Estimates for ideal, clean interfaces

## cubic YP(100) on orthorhombic NiSi(001)
ML-r2SCAN+rVV10 results
work of separation: 1.67 J/m²

## Pm-3m LaCd(110) on Pm-3m MgAu(110)
ML-r2SCAN+rVV10 results
work of separation: 1.78 J/m²

## Pt(111)/CaSnO<sub>3</sub>(001) interface
ML-r2SCAN+rVV10 results
remark: this method failed a lab check: a work of adhesion's change between two substrates
work of separation: 1.64 J/m²

## hexagonal CuS(0001) on delafossite PtCoO<sub>2</sub>(0001)
ML-r2SCAN+rVV10 results
work of separation: 3.37 J/m²

## I4/mmm BaO2(001) on I4/mmm Sr2ZnN2(001)
ML-r2SCAN+rVV10 results
work of separation: 1.13 J/m²

## hexagonal NbB<sub>2</sub>(10-11) on SnSe(100) (Pnma)
ML-r2SCAN+rVV10 results
remark: this method failed a lab check: work of separation
work of separation: 0.89 J/m²

## cubic KZnF<sub>3</sub>(100) on orthorhombic Sr<sub>3</sub>As<sub>4</sub>(110)
ML-r2SCAN+rVV10 results
work of separation: 1.22 J/m²

## P4/mmm CuAu(110) on P63/mmc InGaO3(10-10)
ML-r2SCAN+rVV10 results
remark: this method failed a lab check: work of separation
work of separation: 1.28 J/m²

## tetragonal CuAl<sub>2</sub>(110) on rhombohedral Ni<sub>3</sub>Se<sub>2</sub>(10-11)
ML-r2SCAN+rVV10 results
work of separation: 1.77 J/m²

## tetragonal TiAl<sub>3</sub>(112) on orthorhombic MgTi<sub>2</sub>O<sub>5</sub>(110)
ML-r2SCAN+rVV10 results
remark: this method failed a lab check: work of separation
work of separation: 1.4 J/m²

## η′-Cu<sub>6</sub>Sn<sub>5</sub>(001) on CsCl-type TlCl(110)
ML-r2SCAN+rVV10 results
remark: this method failed a lab check: work of separation
work of separation: 0.75 J/m²

## W(110)/Ti-terminated CaTiO<sub>3</sub>(010) interface
ML-r2SCAN+rVV10 results
remark: this method failed a lab check: a work of adhesion's change between two substrates
work of separation: 2.67 J/m²

## rhombohedral Bi(01-12) on tetragonal Si<sub>3</sub>Ge(112) [diamond structure (110)]
ML-r2SCAN+rVV10 results
remark: this method failed a lab check: work of separation
work of separation: 1.28 J/m²

## rutile IrO<sub>2</sub>(101) on orthorhombic GdAlO<sub>3</sub>(110)
ML-r2SCAN+rVV10 results
remark: this method failed a lab check: work of separation
work of separation: 2.36 J/m²

## fcc Pt(100) on post-perovskite CaPtO<sub>3</sub>(011)
ML-r2SCAN+rVV10 results
remark: this method failed a lab check: work of separation
work of separation: 2.47 J/m²

## cubic Ni<sub>3</sub>Ge(111) on fcc Cu(110)
ML-r2SCAN+rVV10 results
work of separation: 3.17 J/m²

## orthorhombic CrB(021) on fcc Co(100)
ML-r2SCAN+rVV10 results
work of separation: 6.34 J/m²

## fcc Al(111) on cubic TiW(110) [bcc (110)]
ML-r2SCAN+rVV10 results
work of separation: 3.86 J/m²

## orthorhombic ScGe(111) on hexagonal ZrB<sub>2</sub>(0001)
ML-r2SCAN+rVV10 results
work of separation: 3.33 J/m²

## tetragonal MoSi<sub>2</sub>(001) on monoclinic As<sub>2</sub>Te<sub>3</sub>(001)
ML-r2SCAN+rVV10 results
remark: this method failed a lab check: work of separation
work of separation: 1.19 J/m²

## CuPd(110)/NaTaO<sub>3</sub>(120) interface
ML-r2SCAN+rVV10 results
remark: this method failed a lab check: a work of adhesion's change between two substrates
work of separation: 0.78 J/m²

## delafossite PtCoO<sub>2</sub>(01-12) on tetragonal TiAl(101)
ML-r2SCAN+rVV10 results
work of separation: 3.62 J/m²

## bcc Na(110) on TiO<sub>2</sub>(110) (P4<sub>2</sub>/mnm)
ML-r2SCAN+rVV10 results
remark: this method failed a lab check: work of separation
work of separation: 1.47 J/m²

## α-MoGe<sub>2</sub>(101) on cubic LiCl(100)
ML-r2SCAN+rVV10 results
remark: this method failed a lab check: work of separation
work of separation: 0.61 J/m²

## tetragonal Sn(101) on rhombohedral RbHoO<sub>2</sub>(0001)
ML-r2SCAN+rVV10 results
remark: this method failed a lab check: work of separation
work of separation: 0.45 J/m²

## P63/mcm Mn5Ge3(10-10) on Cc Cu2SiS3(010)
ML-r2SCAN+rVV10 results
remark: this method failed a lab check: work of separation
work of separation: 1.25 J/m²

## cubic InAs(110) on monoclinic BaBiO<sub>3</sub>(111)
ML-r2SCAN+rVV10 results
work of separation: 1.39 J/m²

## tetragonal Ti<sub>2</sub>N(110) on orthorhombic AgCuS(010)
ML-r2SCAN+rVV10 results
remark: this method failed a lab check: work of separation
work of separation: 3.63 J/m²

## monoclinic TaSb<sub>2</sub>(10-1) on cubic TmAu(110)
ML-r2SCAN+rVV10 results
work of separation: 1.81 J/m²

## hexagonal Pt<sub>2</sub>Si<sub>3</sub>(0001) on Ruddlesden-Popper Ba<sub>2</sub>ZrS<sub>4</sub>(001)
ML-r2SCAN+rVV10 results
remark: this method failed a lab check: work of separation
work of separation: 1.05 J/m²

## monoclinic Ba<sub>3</sub>P<sub>14</sub>(010) on tetragonal SnO<sub>2</sub>(110)
ML-r2SCAN+rVV10 results
work of separation: 1.13 J/m²

## orthorhombic Nb<sub>2</sub>B<sub>3</sub>(010) on tetragonal BaSe<sub>3</sub>(001)
ML-r2SCAN+rVV10 results
remark: this method failed a lab check: work of separation
work of separation: 2.77 J/m²